Estimates, from a fitted model

O4 Rb3 Ru1 has an ML-estimated atomic volume of approximately 19.4 Å³ per atom.
Re: ML-estimated volume per atom of Ba2 Co1 P2
It's 27 Å³.
Summary
Fe1 Nb2 S5 Sb1
ML-estimated average atomic volume: 18.93 Å³
If I recall correctly, Ba1 N2 Ti1 has an ML-estimated atomic volume Ω of 16.42 Å^3.
Specification: ML-estimated atomic volume of Ba1 Na1 O4 P1, 13.49 Å³ per atom
Yes — the room-temperature ML-estimated volume per atom V₀ of H14PtPd5N2O5 is 9.2 Å³/atom.
Typical value at room temperature, ML-estimated volume per atom of H2MoGeO6: 12.00 Å³
B2 Cd1 O14 S2 Te2 (ML-estimated volume per atom: 12.79 Å³)
Datasheet — Sc2CrSi2Au5
ML-estimated average atomic volume ........ 16.87 Å^3
Q: What is the ML-estimated volume per atom of Cs6 In1 K3 Sb4?
A: 44.7 Å³ per atom.
At 300 K, CaIn2H12C2O14 has an ML-estimated volume per atom of 8.84 Å³.
TlH2C2NCl3; ML-estimated average volume per atom; 17.7 Å³ per atom
Co1 Eu1 H1 O5 P1 has an ML-estimated volume per atom of 11.79 Å³/atom at room temperature.